Properties predicted by machine learning for possibly hypothetical materials (not simulated directly):

Q: What does ML-r²SCAN+rVV10 give for palladium(001) on FeSi-type cobalt monosilicide (110) (remark: this method failed a lab check)?
A: The separation work is 4.0 J/m^2.